{"formula": "YIr₅Zn", "sg": "I4̄m2, #119", "xc": "ML-DFT-r2SCAN", "reflectance (450 nm) [%]": 60.7}
{"formula": "Zr₃Ti₂Os₃Ru₂", "sg": "C2/m, #12", "xc": "ML-DFT-r2SCAN", "reflectance (450 nm) [%]": 55.5}